# Predictions of a model fitted to DFT for materials that may not exist (not calculations)

| formula | theory | remark | result |
|---|---|---|---|
| AgTaO3/BaZr0.5Ti0.5O3 heterostructure, coherently strained to (001)-oriented SrSn0.75Ti0.25O3 | an ML model of a dielectric-dependent hybrid + spin-orbit coupling | this method failed a lab check | band offset VBM(AgTaO3) − VBM(BaZr0.5Ti0.5O3) 0.6 eV |
| BaTiO3/K0.5Ag0.5NbO3 on Ba0.5Pb0.5ZrO3(001) | an ML model of a dielectric-dependent hybrid + spin-orbit coupling | this method failed a lab check | band offset VBM(BaTiO3) − VBM(K0.5Ag0.5NbO3) 0.0 eV |
| β-AlGaO3/β-Al1.5In0.25Ga0.25O3 on β-In0.25Ga1.75O3(001) | an ML model of a dielectric-dependent hybrid + spin-orbit coupling | this method failed a lab check | band offset VBM(β-AlGaO3) − VBM(β-Al1.5In0.25Ga0.25O3) 0.2 eV |
| Ba0.5Sr0.5HfO3/PbTiO3 heterostructure, coherently strained to (001)-oriented SrSnO3 | an ML model of a dielectric-dependent hybrid + spin-orbit coupling | this method failed a lab check | band offset VBM(Ba0.5Sr0.5HfO3) − VBM(PbTiO3) -1.5 eV |
| SrZr0.75Hf0.25O3/KTaO3 on SrZrO3(001) | an ML model of a dielectric-dependent hybrid + spin-orbit coupling | this method failed a lab check | band offset VBM(SrZr0.75Hf0.25O3) − VBM(KTaO3) -0.6 eV |
| SrTiO3/PbSnO3 heterostructure, coherently strained to (001)-oriented SrTiO3 | an ML model of a dielectric-dependent hybrid + spin-orbit coupling | this method failed a lab check | band offset VBM(SrTiO3) − VBM(PbSnO3) -0.3 eV |
| β-Al0.75In0.5Ga0.75O3/β-Ga2O3 on β-Al0.5Ga1.5O3(010) | an ML model of a dielectric-dependent hybrid + spin-orbit coupling | this method failed a lab check | band offset VBM(β-Al0.75In0.5Ga0.75O3) − VBM(β-Ga2O3) 0.1 eV |
| PbTiO3/PbTi0.25Ge0.75O3 heterostructure, coherently strained to (001)-oriented Ba0.5Pb0.5TiO3 | an ML model of a dielectric-dependent hybrid + spin-orbit coupling | this method failed a lab check | band offset VBM(PbTiO3) − VBM(PbTi0.25Ge0.75O3) 0.2 eV |